Estimated by a model fitted to DFT

surrogate r2SCAN+rVV10 predicts that tetragonal NbIr(100)/cubic Sr3BiN(110) (remark: this method failed a lab check: work of separation) has a work of separation (WoS) of 1.8 J m-2. surrogate r2SCAN+rVV10 gives the Ca(001)–IrO2(101) (rutile structure) interface (remark: this method has passed no lab check, and failed one on pairs that react) an interfacial cleavage energy of 3.74 J m-2. surrogate r2SCAN+rVV10 predicts that the Ru(0001)–Bi2O3(−101) (bismite structure) interface (remark: this method failed a lab check: a work of adhesion's change between two substrates) has an interfacial cleavage energy of 1.4 J m-2. surrogate r2SCAN+rVV10 predicts that cubic Nb3Pt(110)/orthorhombic Zr2Se(100) has a work of separation (WoS) of 2.71 J m-2. surrogate r2SCAN+rVV10 gives tetragonal ThCl4(001)/orthorhombic SrHfO3(010) a work of separation (WoS) of 0.93 J m-2. surrogate r2SCAN+rVV10 gives orthorhombic NiSi(001)/cubic Li(111) a work of separation (WoS) of 2.48 J m-2. surrogate r2SCAN+rVV10 gives cubic VH2(110)/rhombohedral AlF3(01-12) (remark: this method failed a lab check: work of separation) a work of separation (WoS) of 0.87 J m-2. surrogate r2SCAN+rVV10 predicts that Pm-3m MgPd(110) on P63/mmc ZrNi3(10-11) has a work of separation (WoS) of 3.28 J m-2. surrogate r2SCAN+rVV10 gives cubic TaN(100)/tetragonal SnO2(100) (remark: this method failed a lab check: work of separation) a work of separation (WoS) of 3.05 J m-2. surrogate r2SCAN+rVV10 predicts that hexagonal YGa2(11-20)/trigonal La2O3(01-11) (remark: this method failed a lab check: work of separation) has a work of separation (WoS) of 1.43 J m-2. surrogate r2SCAN+rVV10 gives the Na(110)–Sb2O3(100) (valentinite structure) interface (remark: this method failed a lab check: a work of adhesion's change between two substrates) an interfacial cleavage energy of 0.42 J m-2. surrogate r2SCAN+rVV10 gives cubic SrHg(111)/hexagonal La(0001) a work of separation (WoS) of 1.5 J m-2. surrogate r2SCAN+rVV10 predicts that hexagonal Os(10-10)/hexagonal Ru(0001) has a work of separation (WoS) of 6.01 J m-2. surrogate r2SCAN+rVV10 gives cubic PdAs2(100)/orthorhombic PtGe2(110) a work of separation (WoS) of 1.45 J m-2. surrogate r2SCAN+rVV10 gives hexagonal MoN(10-10)/cubic PaN(100) a work of separation (WoS) of 3.52 J m-2. surrogate r2SCAN+rVV10 predicts that Fm-3m Pd(111) on C2/c Pd5B2(100) has a work of separation (WoS) of 3.72 J m-2. surrogate r2SCAN+rVV10 predicts that rhombohedral Bi2Te2Se(0001)/trigonal BaMg2P2(0001) has a work of separation (WoS) of 0.55 J m-2. surrogate r2SCAN+rVV10 predicts that Im-3m W(110) on I4/mcm Ta5Ge3(110) has a work of separation (WoS) of 5.45 J m-2. surrogate r2SCAN+rVV10 gives rhombohedral Mo3Te4(10-11)/hexagonal Os(0001) a work of separation (WoS) of 1.96 J m-2. surrogate r2SCAN+rVV10 predicts that rhombohedral La4Ti3O12(0001)/hexagonal Zr2N2S(0001) has a work of separation (WoS) of 1.01 J m-2. surrogate r2SCAN+rVV10 predicts that P4/mbm Mo3B2(100) on P63/mmc AuSn(10-11) has a work of separation (WoS) of 3.36 J m-2. surrogate r2SCAN+rVV10 gives Pna21 ZnSiN2(120) on Pna21 MgSiN2(120) a work of separation (WoS) of 4.88 J m-2. surrogate r2SCAN+rVV10 gives cubic Al(111)/cubic MgPd(100) a work of separation (WoS) of 3.36 J m-2. surrogate r2SCAN+rVV10 predicts that hexagonal TaB2(0001)/tetragonal CdAs2(100) (remark: this method failed a lab check: work of separation) has a work of separation (WoS) of 2.48 J m-2. surrogate r2SCAN+rVV10 predicts that orthorhombic InS(010)/tetragonal AgInSe2(110) has a work of separation (WoS) of 0.62 J m-2. surrogate r2SCAN+rVV10 gives cubic PaIr3(111)/cubic Au(100) a work of separation (WoS) of 3.21 J m-2. surrogate r2SCAN+rVV10 gives cubic Nb3Au(110)/cubic C(100) (remark: this method failed a lab check: work of separation) a work of separation (WoS) of 4.67 J m-2. surrogate r2SCAN+rVV10 gives orthorhombic AlGaN2(100) [wurtzite (11-20)]/tetragonal Ba2ZrO4(110) a work of separation (WoS) of 2.01 J m-2. surrogate r2SCAN+rVV10 predicts that P6/mmm ThNi2(0001) on Fm-3m ScS(100) has a work of separation (WoS) of 2.23 J m-2. surrogate r2SCAN+rVV10 predicts that cubic FeS2(100)/tetragonal AlGaAs2(112) [zincblende (110)] has a work of separation (WoS) of 0.86 J m-2. surrogate r2SCAN+rVV10 gives R-3c AlF3(11-20) on P3121 Te(10-10) a work of separation (WoS) of 0.22 J m-2. surrogate r2SCAN+rVV10 predicts that hexagonal Nb3Se4(10-10)/rhombohedral PdCoO2(01-12) has a work of separation (WoS) of 1.44 J m-2.